Surrogate-model predictions for real and hypothetical materials.

Crystal & Method & Remark & Result \\
\hline
amorphous La–Si–O–N (32.6 at.% La, 8.1 at.% Si, 47.4 at.% O and 11.9 at.% N) & ML-HSE06 & a learned potential made the glass & predicted gap with tail states 3.78 eV \\
amorphous Si–Al–O (27.9 at.% Si, 6.5 at.% Al and 65.6 at.% O) & ML-r2SCAN & a learned potential made the glass & predicted gap with tail states 5.01 eV \\
amorphous Ti61Si34La5 oxynitride with 20% N & ML-HSE06 & a learned potential made the glass & predicted gap with tail states 3.20 eV \\
amorphous Si–Ti–Ta–O–N (20.5 at.% Si, 8.1 at.% Ti, 6.7 at.% Ta, 45.9 at.% O and 18.8 at.% N) & ML-HSE06 & a learned potential made the glass & predicted gap with tail states 3.14 eV \\
amorphous Ge–La–Y–O–N (22.5 at.% Ge, 14.4 at.% La, 1.9 at.% Y, 44.7 at.% O and 16.5 at.% N) & ML-r2SCAN & a learned potential made the glass & predicted gap with tail states 3.03 eV \\
amorphous Y49As46La5 oxynitride with 17% N & ML-r2SCAN & a learned potential made the glass & predicted gap with tail states 3.17 eV \\
amorphous Si59Y33Mg8 oxide & ML-HSE06 & a learned potential made the glass & predicted gap with tail states 5.75 eV \\
amorphous Ga–Mg–Ti–O–N (26.9 at.% Ga, 9.7 at.% Mg, 5.5 at.% Ti, 52.2 at.% O and 5.8 at.% N) & ML-r2SCAN & a learned potential made the glass & predicted gap with tail states 2.87 eV \\
amorphous Ga13As3Se72Te12 & ML-HSE06 & a learned potential made the glass & predicted gap without tail states 1.67 eV \\
amorphous SbSeS (atomic ratio Sb:Se:S = 22:52:26) & ML-r2SCAN+D3 & a learned potential made the glass & predicted gap without tail states 1.14 eV \\
amorphous Al–Y–Si–O (21.2 at.% Al, 9.6 at.% Y, 7.7 at.% Si and 61.5 at.% O) & ML-HSE06 & a learned potential made the glass & predicted gap with tail states 5.47 eV \\
amorphous Al–Ge–Y–O (21.8 at.% Al, 11.7 at.% Ge, 4.1 at.% Y and 62.3 at.% O) & ML-r2SCAN & a learned potential made the glass & predicted gap with tail states 3.91 eV \\
amorphous AsSbSeS (atomic ratio As:Sb:Se:S = 20:12:26:42) & ML-HSE06 & a learned potential made the glass & predicted gap without tail states 2.18 eV \\
amorphous GeAsTeSe (atomic ratio Ge:As:Te:Se = 14:28:23:35) & ML-r2SCAN+D3 & a learned potential made the glass & predicted gap without tail states 1.35 eV \\
amorphous GaGeSbSe (atomic ratio Ga:Ge:Sb:Se = 9:23:14:54) & ML-r2SCAN+D3 & a learned potential made the glass & predicted gap without tail states 1.53 eV \\
amorphous Al–Y–O (24.8 at.% Al, 15.2 at.% Y and 60 at.% O) & ML-HSE06 & a learned potential made the glass & predicted gap with tail states 5.21 eV \\
amorphous GaGeSbS (atomic ratio Ga:Ge:Sb:S = 18:6:6:70) & ML-r2SCAN+D3 & a learned potential made the glass & predicted gap without tail states 1.75 eV \\
amorphous GeSiS (atomic ratio Ge:Si:S = 3:13:84) & ML-HSE06 & a learned potential made the glass & predicted gap without tail states 3.38 eV \\
amorphous SiAsTe (atomic ratio Si:As:Te = 11:37:52) & ML-HSE06 & a learned potential made the glass & predicted gap without tail states 1.49 eV \\
amorphous GeTeSe (atomic ratio Ge:Te:Se = 32:12:56) & ML-r2SCAN+D3 & a learned potential made the glass & predicted gap without tail states 1.46 eV \\
amorphous Si47Ta43Al10 oxynitride with 28% N & ML-HSE06 & a learned potential made the glass & predicted gap with tail states 3.46 eV \\
amorphous GaGeSbSe (atomic ratio Ga:Ge:Sb:Se = 9:22:39:30) & ML-HSE06 & a learned potential made the glass & predicted gap without tail states 1.42 eV \\
amorphous AsSeS (atomic ratio As:Se:S = 25:5:70) & ML-HSE06 & a learned potential made the glass & predicted gap without tail states 2.73 eV \\
amorphous Si–Sr–Mg–O–N (27.3 at.% Si, 9.6 at.% Sr, 1.5 at.% Mg, 52.9 at.% O and 8.6 at.% N) & ML-HSE06 & a learned potential made the glass & predicted gap with tail states 4.60 eV \\